Estimates for ideal, clean interfaces

With ML-estimated r2SCAN+rVV10, we obtain for LaLuO₃(001) (Pnma)/Ba₂MgWO₆(110) (Fm-3m) a W_sep of 1.61 J/m².